Source of all values: a machine-learned model estimating the named method's output, not calculations or measurements. Some random noise has been added.

Method: ML-estimated HSE06; property: E_b (neutral defects, energy cost of separating the pair); structure: Ba on Ge's site next to interstitial C in zinc-blende SiGe (F-43m, an ordered alloy); value: 1.87 eV.
As for Sr on Si's site next to interstitial S in zinc-blende SiGe (F-43m, an ordered alloy), the binding energy (positive if they attract) (between neutral defects) with ML-estimated HSE06 comes out at about 1.6 eV.
For reference, the ML-estimated HSE06 pair binding energy for neutral pair from neutral constituents (energy released on pairing) for As substituting for N neighboring Zn substituting for Si in β-silicon nitride (P6_3/m, No. 176) is about 2.4 eV.
The predicted pairing energy for neutral pair from neutral constituents (positive if bound) for a nearest-neighbor Bi_Si–Hfᵢ pair in 3C-SiC (F-43m, cubic), using ML-estimated HSE06, is 0.5 eV.
Our ML-estimated HSE06 estimate of the binding energy (positive if they attract) (between neutral defects) for the (Sc_Si + Au_Si) complex in zinc-blende Si0.5Ge0.5 (F-43m, chemically ordered alloy) is 0.69 eV.
In ML-estimated HSE06, the E_b (isolated defects minus complex) for neutral pair from neutral constituents associated with a Bi-for-Cd substitution complexed with Na at an interstitial site (Bi_Cd–Na_i) in CdTe is 0.46 eV.
